* Ca2Pt4Co3Bi in P-4m2: ML-DFT-r2SCAN absorption of a small sphere in water (400 to 700 nm) 17.4 μm²/μm³
* Ag<sub>5</sub>ZnGa<sub>2</sub> in #123: ML-DFT-r2SCAN absorption of a small sphere in water (400 to 700 nm) 16.4 μm²/μm³
* Y<sub>2</sub>CoCa in #123: ML-DFT-r2SCAN absorption of a small sphere in water (400 to 700 nm) 23.6 μm²/μm³
* Ni<sub>6</sub>GaSi in #123: ML-DFT-r2SCAN absorption of a small sphere in water (400 to 700 nm) 16.3 μm²/μm³
* Hf<sub>10</sub>Sc<sub>12</sub>Al<sub>3</sub>N<sub>17</sub> in #187: ML-DFT-r2SCAN absorption of a small sphere in water (400 to 700 nm) 21.9 μm²/μm³
* Sr<sub>5</sub>Y<sub>5</sub>Mg<sub>2</sub>Ag<sub>8</sub> in #38: ML-DFT-r2SCAN absorption of a small sphere in water (400 to 700 nm) 37.0 μm²/μm³
* La<sub>2</sub>AlNi<sub>3</sub> in #25: ML-DFT-r2SCAN absorption of a small sphere in water (400 to 700 nm) 16.9 μm²/μm³
* Sn3WMo4 in P4/mmm: ML-DFT-r2SCAN absorption of a small sphere in water (400 to 700 nm) 8.95 μm²/μm³
* CaPd3Ge2 in C2/m: ML-DFT-r2SCAN absorption of a small sphere in water (400 to 700 nm) 24.2 μm²/μm³
* ZnZrIr in I-43m: ML-DFT-r2SCAN absorption of a small sphere in water (400 to 700 nm) 10.3 μm²/μm³
* YMgAgAu in #216: ML-DFT-r2SCAN absorption of a small sphere in water (400 to 700 nm) 35.6 μm²/μm³
* NbCoAl<sub>2</sub> in #123: ML-DFT-r2SCAN absorption of a small sphere in water (400 to 700 nm) 15.1 μm²/μm³
* La<sub>7</sub>GeAs<sub>5</sub>S<sub>3</sub> in #99: ML-r2SCAN+rVV10 absorption of a small sphere in water (400 to 700 nm) 10.8 μm²/μm³
* MgNiV<sub>2</sub> in #12: ML-DFT-r2SCAN absorption of a small sphere in water (400 to 700 nm) 11.6 μm²/μm³
* NiAuAl in #1: ML-DFT-r2SCAN absorption of a small sphere in water (400 to 700 nm) 17.6 μm²/μm³
* YMg<sub>2</sub>Sc<sub>3</sub>Al<sub>6</sub>Ge<sub>6</sub>Au<sub>2</sub> in #6: ML-DFT-r2SCAN absorption of a small sphere in water (400 to 700 nm) 10.4 μm²/μm³